Neural-network predictions for real and hypothetical materials (not calculations):

P-3m1 AgScSe2(0001) on R-3m Bi2Se3(0001) / ML-r2SCAN+rVV10 with HSE06 band edges / valence band discontinuity ΔE$_{v}$ (positive if higher in the film) 1.22 eV
glassy Mg-Si-Sc-O-N (cation ratio Mg:Si:Sc = 54:24:22, N/(N+O) = 0.32) / ML-DFT (r2SCAN) (remark: a learned potential made the glass) / predicted bandgap energy with band tails included 2.94 eV
YRh2 on ZnS(110) / ML-DFT (r2SCAN) / interfacial energy γ -0.25 J/m²
largely disordered MgSr electrode on amorphous Al$_{2}$O$_{3}$ / ML-DFT (r2SCAN) (remark: a learned potential made the glass; this method failed a lab check) / effective gate work function φ$_{m}$,eff 3.15 eV